Estimated by a model fitted to DFT

| formula | theory | ideal work of separation (W_sep) [J m⁻²] |
|---|---|---|
| orthorhombic Y3Ge4 (001) on top of orthorhombic IrSi (011) | surrogate r2SCAN+rVV10 | 2.78 |
| bcc Cs (110) on top of C15 LuIr2 (110) | surrogate r2SCAN+rVV10 | 1.16 |
| cubic NaF (100) on top of tetragonal ZnP2 (001) | surrogate r2SCAN+rVV10 | 0.35 |
| I-42d CuGaS2(101) on Pmc21 InGaN2(100) [wurtzite (11-20)] | surrogate r2SCAN+rVV10 | 1.07 |